Surrogate-model predictions

ML-predicted r²SCAN+rVV10 gives Pm-3m TiIr3(100) on Fm-3m ErAs(100) a work of separation per unit area of 3.13 J m-2.
ML-predicted r²SCAN+rVV10 predicts that I4/mmm Sr3Ti2O7(001) on Fm-3m KCl(100) has a work of separation per unit area of 0.34 J m-2.
ML-predicted r²SCAN+rVV10 gives a Tl(0001)/rock salt-type HfN(001) stack (remark: this method has passed no lab check, and failed one on pairs that react) an interface separation energy of 1.44 J m-2.
ML-predicted r²SCAN+rVV10 predicts that cubic NbRuSb(100)/cuprite Cu2O(110) has a work of separation per unit area of 2.3 J m-2.
ML-predicted r²SCAN+rVV10 gives Cmmm BiTi8O7(010) on Pm-3m TmMg(110) a work of separation per unit area of 2.3 J m-2.
ML-predicted r²SCAN+rVV10 gives WC-type MoP(10-11)/bcc Ta(100) a work of separation per unit area of 4.37 J m-2.
ML-predicted r²SCAN+rVV10 gives an In(101)/wolframite-type ZnWO4(010) stack (remark: this method failed a lab check: a work of adhesion's change between two substrates) an interface separation energy of 0.48 J m-2.
ML-predicted r²SCAN+rVV10 gives AlB2-type ThNi2(0001)/rock-salt KI(100) (remark: this method failed a lab check: work of separation) a work of separation per unit area of 0.51 J m-2.
ML-predicted r²SCAN+rVV10 predicts that Al(111) on K-ended KMgF3(001) (cubic perovskite structure) (remark: this method failed a lab check: a work of adhesion's change between two substrates) has an interface separation energy of 0.31 J m-2.
ML-predicted r²SCAN+rVV10 gives Pm-3m TiRe(111) on Fm-3m ScN(100) (remark: this method failed a lab check: work of separation) a work of separation per unit area of 2.98 J m-2.
ML-predicted r²SCAN+rVV10 predicts that cubic HfW2(100)/tetragonal MnAl(001) has a work of separation per unit area of 4.81 J m-2.
ML-predicted r²SCAN+rVV10 gives hexagonal NbN(10-10)/tetragonal Pd4Se(110) a work of separation per unit area of 2.23 J m-2.
ML-predicted r²SCAN+rVV10 predicts that rock-salt ThP(100)/cubic V3Si(100) has a work of separation per unit area of 2.35 J m-2.
ML-predicted r²SCAN+rVV10 gives trigonal CuScS2(11-20)/orthorhombic Zn2SnO4(001) [spinel (100)] a work of separation per unit area of 1.49 J m-2.
ML-predicted r²SCAN+rVV10 gives hexagonal MnAs(10-10)/cubic NaCl(100) (remark: this method failed a lab check: work of separation) a work of separation per unit area of 0.23 J m-2.
ML-predicted r²SCAN+rVV10 gives Pnma Cr3C(010) on Pnma NiSi(001) a work of separation per unit area of 5 J m-2.
ML-predicted r²SCAN+rVV10 predicts that hexagonal Co(10-11)/orthorhombic Cs2P3(001) (remark: this method failed a lab check: work of separation) has a work of separation per unit area of 0.38 J m-2.
ML-predicted r²SCAN+rVV10 gives Pbam Ru5Si3(010) on P63/mmc InSe(0001) (remark: this method failed a lab check: work of separation) a work of separation per unit area of 0.82 J m-2.
ML-predicted r²SCAN+rVV10 predicts that tetragonal AgGaSe2(101)/cubic BP(110) has a work of separation per unit area of 0.77 J m-2.
ML-predicted r²SCAN+rVV10 predicts that δ-NbN(100)/orthorhombic K2Se3(110) (remark: this method failed a lab check: work of separation) has a work of separation per unit area of 0.67 J m-2.
ML-predicted r²SCAN+rVV10 gives hexagonal ZrB2(11-20)/orthorhombic YBO3(100) (remark: this method failed a lab check: work of separation) a work of separation per unit area of 1.84 J m-2.
ML-predicted r²SCAN+rVV10 predicts that I41/a CaZnF4(001) on P-3m1 CaI2(0001) has a work of separation per unit area of 0.27 J m-2.
ML-predicted r²SCAN+rVV10 predicts that tetragonal ZrSiSe(001)/cubic Cu3TaSe4(100) (remark: this method failed a lab check: work of separation) has a work of separation per unit area of 0.47 J m-2.
ML-predicted r²SCAN+rVV10 predicts that I4/mmm HfH2(101) on I4/mmm TiGa3(112) has a work of separation per unit area of 2.28 J m-2.